These calculated values have been blurred a little, so none is exact

1. HfO2 (space group Pca21), nearest-neighbor pair of substitutional Si on the Hf sublattice and an Al atom occupying a Hf site: approximate HSE06 neutral-state association energy 1.25 eV
2. bixbyite In2O3, substitutional N on the O site and an empty O lattice site side by side: approximate HSE06 (remark: the host may rearrange around N_O–v_O(+4)) binding energy (positive if they attract) (N_O(+2) + v_O(+2) → N_O–v_O(+4)) -0.4 eV